ML-r2SCAN gives hexagonal CrCuFeS4 in P-62m, No. 189 a phonon band centre of 241 cm-1.